{"compound": "Nb2CuTe4", "space_group": "P3m1, no. 156", "method": "ML-r2SCAN", "formation energy [eV per atom]": -0.43}
{"compound": "K2TeBr6", "space_group": "Fm-3m, no. 225", "method": "ML-r2SCAN and r2SCAN+rVV10", "static dielectric constant": 9.4}
{"compound": "fcc Mg", "system": "isolated Mn impurity", "method": "ML-r2SCAN", "heat of solution from its element [eV]": 0.38}
{"compound": "ZnAl2Se2Te2", "space_group": "C2", "method": "ML-HSE06", "electronic permittivity": 6.44}
{"compound": "TiZn4Ge2SiN8", "space_group": "P2, no. 3", "method": "ML-HSE06", "estimated band gap [eV]": 3.82}
{"compound": "monolayer BiOI on TaN(110)", "method": "ML-r2SCAN+rVV10 with HSE06 band edges", "remark": "this method failed a lab check", "electron barrier [eV]": -0.67}
{"compound": "C20H28Ag2N4O10Mo2", "space_group": "P-1, no. 2", "method": "ML-r2SCAN+rVV10", "hole mass [m_e]": 11.0}
{"compound": "AlxGa1−xAs (x = 0.3125)–InxGa1−xAs (x = 0.875) heterointerface (substrate: In0.375Al0.625As(001))", "method": "ML-HSE06+SOC", "remark": "this method failed a lab check", "hole barrier from the first layer into the second [eV]": -0.21}
{"compound": "FrMg4Si4Ag7Te8Se8", "space_group": "C2/c, no. 15", "method": "ML-r2SCAN", "mean lattice thermal conductivity with one isotope of each element at 300 K by the Boltzmann equation in r2SCAN [W/(m K)]": 0.301}
{"compound": "Ga12CaY4", "space_group": "Im-3m, no. 229", "method": "ML-r2SCAN+rVV10, quasi-harmonic to first order", "mean linear thermal expansion at 300 K by r2SCAN [10⁻⁶/K]": 15.8}
{"compound": "La2BaF8", "space_group": "P4/mmm, no. 123", "system": "(101) surface", "method": "ML-r2SCAN", "surface energy [J/m²]": 0.50}
{"compound": "43.8ZnO·43.8SnO2·12.4In2O3 glass", "method": "ML-r2SCAN+rVV10", "remark": "a learned potential made the glass", "density [g/cm³]": 6.41}